Estimated by a model fitted to DFT

{"compound": "KZnF3(110)/CuGaSe2(110)", "method": "estimated r2SCAN+rVV10", "separation work [J/m^2]": 0.65}
{"compound": "FeAl3Si2(001)/NbFeSb(100)", "method": "estimated r2SCAN+rVV10", "remark": "this method failed a lab check: work of separation", "separation work [J/m^2]": 3.4}
{"compound": "NdSe(100)/FeAl6(001)", "method": "estimated r2SCAN+rVV10", "separation work [J/m^2]": 1.46}
{"compound": "LiPd(0001)/Pd3P2S8(0001)", "method": "estimated r2SCAN+rVV10", "remark": "this method failed a lab check: work of separation", "separation work [J/m^2]": 0.95}
{"compound": "RuSb2(010)/YPO4(110)", "method": "estimated r2SCAN+rVV10", "separation work [J/m^2]": 0.4}
{"compound": "Mg(10-10)/CoAl(110)", "method": "estimated r2SCAN+rVV10", "separation work [J/m^2]": 2.3}
{"compound": "CoPt(101)/ZrSi2(021)", "method": "estimated r2SCAN+rVV10", "separation work [J/m^2]": 3.57}
{"compound": "P6/mmm AlB2(0001) on I4/mcm Hf2Ge(211)", "method": "estimated r2SCAN+rVV10", "separation work [J/m^2]": 3.94}
{"compound": "Fd-3m MgCu2(110) on F-43m LiZnN(110)", "method": "estimated r2SCAN+rVV10", "remark": "this method failed a lab check: work of separation", "separation work [J/m^2]": 2.23}
{"compound": "I4/mmm Ca4P2O(110) on R-3 CaSnO3(01-12)", "method": "estimated r2SCAN+rVV10", "separation work [J/m^2]": 1.12}
{"compound": "Hf2Si(211)/Sm(0001)", "method": "estimated r2SCAN+rVV10", "separation work [J/m^2]": 2.59}
{"compound": "hexagonal Co(10-11)/Te(10-10)", "method": "estimated r2SCAN+rVV10", "remark": "this method failed a lab check: work of separation", "separation work [J/m^2]": 2.04}
{"compound": "TiGe2(010)/CaCd2P2(0001)", "method": "estimated r2SCAN+rVV10", "remark": "this method failed a lab check: work of separation", "separation work [J/m^2]": 0.93}
{"compound": "Zr2Ni(211)/CuBSe2(101)", "method": "estimated r2SCAN+rVV10", "remark": "this method failed a lab check: work of separation", "separation work [J/m^2]": 3.04}
{"compound": "hexagonal MoTe2(0001)/Sr2Ge(100)", "method": "estimated r2SCAN+rVV10", "separation work [J/m^2]": 0.64}
{"compound": "LaSeF(10-10)/Ba2SnO4(001)", "method": "estimated r2SCAN+rVV10", "separation work [J/m^2]": 0.76}
{"compound": "FeNi3(100)/Tl(0001)", "method": "estimated r2SCAN+rVV10", "separation work [J/m^2]": 2.29}
{"compound": "Fm-3m Au(111) on P-3m1 La2O2Se(0001)", "method": "estimated r2SCAN+rVV10", "remark": "this method failed a lab check: work of separation", "separation work [J/m^2]": 0.87}
{"compound": "MnPt(001)/tetragonal PbTiO3(100)", "method": "estimated r2SCAN+rVV10", "remark": "this method failed a lab check: work of separation", "separation work [J/m^2]": 2.29}
{"compound": "Rh(110)/K2PtS2(011)", "method": "estimated r2SCAN+rVV10", "remark": "this method failed a lab check: work of separation", "separation work [J/m^2]": 1.27}
{"compound": "CoB(001)/CaSO4(001)", "method": "estimated r2SCAN+rVV10", "remark": "this method failed a lab check: work of separation", "separation work [J/m^2]": 0.55}
{"compound": "AlP(111)A/cubic ZnS(111)B", "method": "estimated r2SCAN+rVV10", "separation work [J/m^2]": 2.36}
{"compound": "ScB2(11-20)/SrMoO4(001)", "method": "estimated r2SCAN+rVV10", "remark": "this method failed a lab check: work of separation", "separation work [J/m^2]": 1.37}
{"compound": "Fm-3m LaSe(100) on R3c Ag3AsS3(11-20)", "method": "estimated r2SCAN+rVV10", "remark": "this method failed a lab check: work of separation", "separation work [J/m^2]": 1.3}
{"compound": "YAg(110)/InGaSb2(112) [zincblende (110)]", "method": "estimated r2SCAN+rVV10", "remark": "this method failed a lab check: work of separation", "separation work [J/m^2]": 1.76}
{"compound": "ZrS3(001)/ferroelectric orthorhombic HfO2(100)", "method": "estimated r2SCAN+rVV10", "separation work [J/m^2]": 0.34}
{"compound": "Cmcm ZrSi2(021) on Cmce P(010)", "method": "estimated r2SCAN+rVV10", "remark": "this method failed a lab check: work of separation", "separation work [J/m^2]": 0.67}
{"compound": "CuZn(110)/cuprite-structured Cu2O(111)", "method": "estimated r2SCAN+rVV10", "remark": "this method failed a lab check: a work of adhesion's change between two substrates", "ideal work of separation (W_sep) [J/m^2]": 1.93}
{"compound": "K3OI(110)/CuCl(110)", "method": "estimated r2SCAN+rVV10", "separation work [J/m^2]": 0.4}
{"compound": "Bi2Ti4O11(100)/SnO(001)", "method": "estimated r2SCAN+rVV10", "separation work [J/m^2]": 0.22}
{"compound": "Zr5Si3(10-10)/Os(0001)", "method": "estimated r2SCAN+rVV10", "separation work [J/m^2]": 5.06}
{"compound": "P4/mmm TiAl(001) on Fd-3m SrPd2(100)", "method": "estimated r2SCAN+rVV10", "separation work [J/m^2]": 3.63}